# Values estimated by a neural network (not first-principles results)

| compound | space group | system | method | remark | result |
|---|---|---|---|---|---|
| UCrBi3O6Se3 | P63/m | neutral selenium vacancy, Se-rich regime | ML-r²SCAN | - | ΔE_f 1.77 eV |
| CuLiSe | Pnma | interstitial selenium diffusion, ion charge: 2, path: the easiest | ML-HSE06 on a learned potential's paths | - | E_m 0.36 eV |
| TiB on GaN(0001) | - | - | ML-r2SCAN with HSE06 band edges | this method failed a lab check | E_c − E_F at the interface 0.69 eV |
| BaSc2S4O12 | P-1 | - | ML-r2SCANh | - | enthalpy of formation -2.29 eV per atom |
| Ca10In2Se13 | R-3m | (10-14) surface | ML-r²SCAN | - | surface energy γ 0.48 J m⁻² |
| ZnLi2SiS4 | Pc | (Li_Zn + Zn_Li) defect complex, charge: 0 | ML-r²SCAN | - | defect formation energy E_form of a closely spaced antisite pair 0.60 eV |
| monolayer MoS2 on VS2 | - | - | ML-r2SCAN+rVV10 with HSE06 band edges | this method failed a lab check | E_c − E_F at the interface 1.34 eV |
| Cd3GeO5 | P4/nmm | oxygen interstitial | ML-HSE06 | further charges may be stable | (+/0) donor level above the valence band 1.08 eV |
| Ru12Fe4Nb2Y9 | P-1 | - | ML-r²SCAN | - | incompressibility 141 GPa |
| PtPb4–α-Ga2O3(11-20) interface | - | - | ML-r2SCAN with HSE06 band edges | this method failed a lab check | E_c − E_F at the interface 0.80 eV |
| Be3ZnRbF9 | P-6c2 | - | ML-r²SCAN | - | hole effective mass m_p* 16.6 mₑ |
| Cu4YBa2 | R-3m | - | ML-r2SCAN+rVV10 | - | predicted E_gap 0.00 eV |
| In–W–Si–O glass (16.1 at.% In, 11.3 at.% W, 4.8 at.% Si and 67.7 at.% O) | - | - | ML-r2SCAN+rVV10 | a learned potential made the glass | modulus of elasticity 67 GPa |
| InNa5Se4 | P21/c | (011) slab | ML-r2SCAN+rVV10 | - | E_vac − E_VBM 4.32 eV |
| Sn2CrSe4 | Pbam | - | ML-r²SCAN | - | plasma frequency ω_p 1.95 eV |
| ordered Rb1.5Na0.5CdSnI6 | P-1 | - | ML-r2SCAN+rVV10 | - | conduction-band effective mass 0.57 mₑ |